Provenance: each value below was estimated by a machine-learned model emulating the named method, and none was calculated or measured. Some random noise has been added.

For the In (101)/Al-terminated AlB2 (0001) stack with 8.6 sulfur atoms per square nanometre between the layers (remark: not checked against measurements), we find the ML-r2SCAN relaxed work of separation (cost per unit area of detaching the film, with the impurity on the more favourable face) to be about 0.3 J m⁻².
With the ML-r2SCAN functional, the segregation energy (minimum dopant energy over interface sites minus its energy within the semiconductor) for the Gd/SiGe (001) heterointerface hosting a substitutional beryllium atom (remark: an idealized interface) works out to about -1.07 eV.
Next is one sulfur atom in an interstitial position at the buried interface of a-TaYO4-covered Si (001) (remark: an idealized interface; a learned potential made the glass), where ML-r2SCAN puts the dopant segregation energy at -3.59 eV.
The ML-HSE06 value of the trapping energy (energy released when the neutral cluster binds one more neutral interstitial) for the BiV complex in diamond-cubic Ge (#227) with an extra boron atom between lattice sites attached is about 4.8 eV.
Density functional theory with ML-HSE06 puts the E$_{bind}$ (neutral defects, positive means attraction) for a Pt atom occupying a Si lattice site next to a H atom occupying an O lattice site (Pt$_{Si}$–H$_{O}$) in disilicon dinitride oxide (Si$_{2}$N$_{2}$O) (Cmc2$_{1}$) at 3.9 eV.
Q: What is the ML-r2SCAN relaxed adhesion energy (work per area to split the interface, minimized over which surface keeps the impurity) for Al (001)/ReB2 (10-10) with 10.8 atoms/nm² of chlorine between film and substrate (remark: not checked against measurements)? A: 0.7 J m⁻².
If ML-HSE06 is used for a pair made of iron substituting for beryllium and hydrogen at an interstitial site in wurtzite BeO (P6$_{3}$mc, No. 186), the resulting E$_{bind}$ (isolated defects minus complex) for neutral defects is about 1.3 eV.
The value we adopt for the ML-r2SCAN+rVV10 work of separation of WB (112) coated with RuAl (110), with chlorine at a coverage of 3/4 ML at the boundary (remark: this method has passed no lab check, and failed one on pairs that react) is 1.36 J m⁻².
In this work, the pairing energy for neutral defects (isolated defects minus complex) for interstitial Co next to interstitial F in alpha-Al₂O₃ at the ML-HSE06 level is 5.9 eV.
Property: relaxed work of separation (impurity left on the energetically preferred surface); system: Al (111) on HfC (110) with boron at a coverage of 0.57 ML where the two meet (remark: not checked against measurements); ML-r2SCAN value: about 1.46 J m⁻².
The value we adopt for the ML-HSE06 association energy (positive means attraction) for neutral pair from neutral constituents of a tungsten–chromium defect pair (W_B–Cr_i) in h-BN (No. 194) is about 1.45 eV.
If you need the binding energy for neutral pair from neutral constituents (positive if bound) for the Ba-P pair (Ba_Ge–P_Ge) in diamond-cubic germanium (Fd-3m, cubic), ML-HSE06 gives 1.7 eV.
Next is Sb on O's site next to interstitial Mn in bixbyite In2O3 (Ia-3), where ML-HSE06 puts the binding energy (neutral defects, > 0 is attractive) at 1.2 eV.
Checked the ML-HSE06 binding energy (positive means attraction) for neutral pair from neutral constituents for In on Si's site next to Ru on Si's site in diamond cubic Si (Fd-3m) and got 0.2 eV.
What does ML-r2SCAN+rVV10 give for the interfacial work of separation of Fe (110) bonded to Pd-terminated PdCoO2 (0001) with fluorine at an areal density of 5.8 nm^-2 in between (remark: this method has passed no lab check, and failed one on pairs that react)? about 2.7 J m⁻².
The ML-r2SCAN data give the segregation energy (minimum dopant energy over interface sites minus its energy within the semiconductor) for the tin-on-Si substitution where Tm meets SiGe (001) (remark: an idealized interface) as -0.4 eV.
The ML-r2SCAN number for the best-site segregation energy (interface minus semiconductor interior) of a substitutional gallium atom at the plane of contact between Er3Si5 and Si (110) (remark: an idealized interface) is -1.23 eV.
